Compound, Symmetry, Method, Predicted band gap [eV]
rhombohedral TaVLaO, "R3, rhombohedral", ML-HSE06 hybrid DFT, 0.00
monoclinic Ag3La4Sr2P6, "Cm, monoclinic", ML-HSE06 hybrid DFT, 0.00
triclinic C3H14N2O11S2U, "P-1, triclinic", ML-HSE06 hybrid DFT, 4.47
monoclinic Sn2LiNa3O6, "C2/m, monoclinic", ML-HSE06 hybrid DFT, 4.64
monoclinic C5H6N2S, "C2/c, monoclinic", ML-HSE06 hybrid DFT, 3.64
triclinic C10H40Sc2N10S6Sn2, "P-1, triclinic", ML-HSE06 hybrid DFT, 4.33
C12H16N2O4Se, C2, ML-G0W0 with spin-orbit coupling, 6.08
rhombohedral AlAg2TlF6, "R-3, rhombohedral", ML-HSE06 hybrid DFT, 4.43
orthorhombic V2U2CuCsO12, "Imm2, orthorhombic", ML-DD-RSH-CAM with spin-orbit coupling, 3.77
Ca3In4SbPt24, P4/mmm, ML-HSE06 hybrid DFT, 0.00
monoclinic KCN4HO5, "Cc, monoclinic", ML-HSE06 hybrid DFT, 4.23
tetragonal In6CdMg16ZrAg8S32, "P-42m, tetragonal", ML-HSE06 hybrid DFT, 2.68
monoclinic PbSbO2I, "Cc, monoclinic", ML-HSE06+D3, 2.70
rhombohedral C9H27Si3Au, "R32, rhombohedral", ML-HSE06 hybrid DFT, 5.08
CdBeSn2Sb4, I-4, ML-HSE06 with spin-orbit coupling, 0.35
monoclinic Zn2Si2AsP3, "C2, monoclinic", ML-HSE06 hybrid DFT, 1.88